Approximate values: calculated results with some random noise added.

Approximate HSE | an oxygen divacancy (Va(O)–Va(O)) in rhombohedral perovskite lanthanum aluminum oxide | transition level ε(2+/4+) measured from the VBM | 3.06 eV
As for Bi incorporated on the As sublattice at the Al0.25Ga0.75As-on-GaAs(001) interface (sheet concentration of 1.56×10¹⁴ atoms/cm²), the energy of partitioning from GaAs into Al0.25Ga0.75As with approximate HSE comes out at 0.2 eV.
The approximate r²SCAN (Ansatz, on VASP's structure) segregation energy relative to the bulk for the Sb_Si defect coordinated to 2 Ge and 2 Si at site 2 in plane 3 of Si0.5Ge0.5/a-Ti0.50(Si,Ge)0.50 junction sample 12 is about -0.76 eV.
For Pnma GeSe(100) on P21/c La2Si2O7(001), the Ec(GeSe) - Ec(La2Si2O7) expected from approximate r²SCAN+rVV10 with HSE06 band edges is about -2.51 eV.
Turning to nitrogen in aluminum at 700 K, the approximate r²SCAN intergranular segregation free energy amounts to -0.08 eV.
The predicted p-SBH for HfH2 on AlP(110) (remark: this method failed its lab check), using approximate r²SCAN with HSE06 band edges, is 2.13 eV.
In the approximate HSE description of an oxygen–aluminum defect pair (O(i)–Al(Si)) in 4H-silicon carbide, the transition level ε(0/+) measured down from the CBM is about 3.33 eV.
The Ec(CdSe) - Ec(InP0.6875Sb0.3125) for the junction between InPSb (31.25% Sb) and cadmium selenide on a (110) GaSb substrate (remark: this method failed a lab check: barrier for electrons), according to approximate HSE06 with spin–orbit coupling, is -0.3 eV.
For reference, the approximate HSE segregation energy relative to bulk silicon for Zn substituting for Ge or Si at the Ge/Si(111) heterointerface (sheet concentration of 1.95×10¹⁴ atoms/cm²) is -0.92 eV.
Property: p-SBH; system: AuCu3 deposited on 3C-SiC(001) (remark: this method failed its lab check); approximate r²SCAN with HSE06 band edges value: about 1.37 eV.
The approximate HSE data give the relative energy when substituting for As in the first GaAs atomic layer (main interface site = 0) for Se incorporated on the As sublattice at the AlAs-on-GaAs(001) interface (sheet concentration of 1.56×10¹⁴ atoms/cm²) as -0.02 eV.
For a system consisting of Si0.6875Ge0.25Sn0.0625/Si0.4375Ge0.5625 on Si(110), the approximate HSE06 with spin–orbit coupling Ev(Si0.6875Ge0.25Sn0.0625) - Ev(Si0.4375Ge0.5625) is -0.1 eV.
System: an antimonene/hafnium disulfide van der Waals heterostructure (remark: unreliable, as it has next to no gap); functional: approximate r²SCAN+rVV10 with HSE06 band edges; Ec(antimonene) - Ec(HfS2): about 1.8 eV.
Turning to Se_Si at the a-Ni0.50Si0.50/Si contact (plane 1, site 1, 4 Si neighbours, sample 3), the approximate r²SCAN (Ansatz, on VASP's structure) segregation energy relative to the bulk amounts to about -1.49 eV.
Method: approximate HSE; property: binding energy of the complex for neutral defects (positive means attraction); structure: a gallium–aluminum defect pair (Ga(Hf)–Al(Hf)) in ordered Hf0.5Zr0.5O2 (No. 7, chemically ordered alloy) (remark: the host may rearrange around Al_Hf–Ga_Hf(0)); value: about 1.97 eV.
Within approximate r²SCAN+rVV10 with HSE06 band edges, the Ec(WSeS) - Ec(ZrSSe) for WSeS on ZrSSe comes to 0.79 eV.
